Surrogate-model predictions

| formula | symmetry | system | functional | charge-neutral pair binding energy [eV] |
|---|---|---|---|---|
| hexagonal La2O3 | P-3m1 | complex of Se on the O sublattice and Lu at a site normally held by La at nearest-neighbour separation | ML-predicted HSE06 | 0.42 |